Hf3SnP2N2O10 (No. 1) / ML-DFT-r2SCAN / static ε_r: 13.6
Mo2Hf5InBe2 (No. 127) / ML-DFT-r2SCAN / intraband plasma frequency: 2.80 eV